At the ML-r²SCAN level, Mn4Fe3 in P6/mmm shows a plasma frequency ω$_p$ of 2.98 eV.
At the ML-r2SCAN+rVV10 level, PbCdO2(ONa)2 in P-1 shows an estimated energy gap of 0.98 eV.
At the ML-r2SCAN+rVV10 with HSE06 band edges level, interstitial H in Ge2TeSe in R3m (remark: further charges may be stable) shows a trap level E$_t$ − E$_v$ (0/−) of 0.00 eV.
At the ML-r²SCAN level, Li$_2$Ag$_2$ZnH$_6$ in #1 shows a hole effective mass m$_p$* of 0.72 m_0.